| Crystal | Space group | Functional | Predicted band gap [eV] |
|---|---|---|---|
| RbNa2MgCl5 | Cc | ML-r²SCAN | 5.51 |
| Zr9MoW2N18 | C2/m | ML-r²SCAN | 1.30 |
| Ca2Pd2Te | R-3m | ML-r²SCAN | 0.00 |
| RbTl3Cd4F12 | #121 | ML-r²SCAN | 4.15 |
| HfMn6Al6 | #44 | ML-r²SCAN | 0.00 |
| NCoPdTa | #47 | ML-r²SCAN | 0.00 |
| LaMg4Tl2 | #136 | ML-r²SCAN | 0.00 |
| LaY3Co | #12 | ML-r²SCAN | 0.00 |